Predictions of a model fitted to DFT for possibly hypothetical materials

* BaWO4 (P21/c), Br on O's site: ML-HSE06 (remark: further charges may be stable) trap level Et − Ev (1+/0) 3.8 eV